Surrogate-model predictions

1. tetragonal SnO(001) on a tetragonal Ba₂CaWO₆(001) substrate: estimated r²SCAN+rVV10 work of separation 0.4 J/m²
2. rhombohedral YOF(0001) on a hexagonal ZnO(0001)A substrate: estimated r²SCAN+rVV10 work of separation 1 J/m²
3. hexagonal Zr₅Si₃(101̄0) on a cubic LiBr(110) substrate: estimated r²SCAN+rVV10 (remark: this method failed a lab check: work of separation) work of separation 0.9 J/m²
4. Fm-3m BaF2(111) on Pmn21 Ag3AsS4(010): estimated r²SCAN+rVV10 work of separation 0.3 J/m²
5. 4H SiC(0001)B on P63/mmc InSe(0001): estimated r²SCAN+rVV10 work of separation 0.5 J/m²
6. trigonal CdAs₂O₆(101̄1) on a cubic CdTe(110) substrate: estimated r²SCAN+rVV10 work of separation 0.5 J/m²
7. Zr-terminated CaZrO₃(010) (orthorhombic perovskite structure) with a Ta(110) overlayer: estimated r²SCAN+rVV10 (remark: this method failed a lab check: a work of adhesion's change between two substrates) work of separation 2.3 J/m²
8. rhombohedral Bi₂Te₂S(0001) on a cubic GaSb(111)A substrate: estimated r²SCAN+rVV10 work of separation 0.4 J/m²